Surrogate-model predictions

surrogate HSE06 predicts that the Br–O complex (Br_O–O_i) in bixbyite indium oxide has a binding energy of the complex for Br_O^{2+} + O_i^{2+} -> (Br_O–O_i)^{4+} (positive = bound) of -0.55 eV.
surrogate r²SCAN gives Ta hopping between interstitial positions in orthorhombic disilicon dinitride oxide in Cmc21 (3+ charge state) a migration barrier of 1.17 eV.
ML-predicted HSE06 gives the In–W complex (InY–WY) in cubic yttrium oxide (remark: shallow levels aren't counted) a charge-state transition level (1+/2+) referenced to the VBM of 3.01 eV.
estimated r²SCAN gives Al hopping between interstitial positions in ordered zinc-blende Si0.5Ge0.5 in F-43m (3+ charge state) a migration barrier of 0.85 eV.